Properties predicted by machine learning for materials that may not exist (not calculations):

We ran ML-r²SCAN on Li6WN4 (P42/nmc) and found that its estimated smallest same-k valence-to-conduction gap with SOC is 3.71 eV.

When Ga2TiSe4 (Cm) is calculated with ML-r²SCAN+rVV10, the maximum plasma frequency is 1.02 eV.

We ran ML-r²SCAN on HfTa3Sn2N2 (P3m1) and found that its absorption cross section per unit volume of a small sphere in water from 700 to 1350 nm is 4.29 μm²/μm³.

We ran ML-r²SCAN+rVV10 on BaGa2O2S2 (Cccm) and found that its transverse speed of sound is 2.58 km s⁻¹.